Surrogate-model predictions

Task: estimate the surrogate r2SCAN result for interstitial Ar diffusion in HfZrO4 (Pc) (ordered ferroelectric, charge 0).
Answer: migration barrier 1.54 eV